amorphous Se47Sr33La20 oxynitride with 23% N | ML-DFT-HSE06 (remark: a learned potential made the glass) | predicted band gap (tail states included) 3.69 eV
HfCo6P4 (P-6m2) | ML-DFT-HSE06 | predicted bandgap energy 0.00 eV
LaOs2 on InAlAs2(110) | ML-r2SCAN with HSE06 band edges (remark: this method failed a lab check) | n-type barrier height 0.33 eV
Ge1 K1 S3 Y1(001) surface (P2₁/m, No. 11) | ML-r2SCAN+rVV10 | ionization potential 3.74 eV
Au2 Bi5 In4 Rh1 Ti1 (P2₁, No. 4) | ML-DFT-PBEsol | predicted bandgap energy 0.00 eV
F6 Mg1 Rh1 (C2/m, No. 12) | ML-r2SCAN+rVV10 | predicted bandgap energy 0.43 eV
melt-quenched amorphous 37Y2O3·63TiO2 | ML-r2SCAN with HSE06's shift (remark: a learned potential made the glass; this method failed a lab check) | predicted Eg (Tauc) 4.43 eV
Cr1 Mg1 S2 Sc1 Se2 (Amm2, No. 38) | ML-r2SCAN and PBEsol+U | ε∞ 9.2
B3 Li2 N1 O4(110) surface (I4̄m2, No. 119) | ML-DFT-r2SCAN | specific surface energy 0.91 J/m²
Br3 Gd2 N1 (P1̄, No. 2) | ML-r2SCAN+rVV10 | mh* 3.4 m0
EuSi2 on SiGe(110) | ML-r2SCAN with HSE06 band edges (remark: this method failed a lab check) | n-type barrier height 0.81 eV
R-3m Pt2Te3(0001) on I4/mmm Ba2ZnN2(001) | ML-r2SCAN+rVV10 (remark: this method failed a lab check) | work of separation per unit area 0.70 J/m²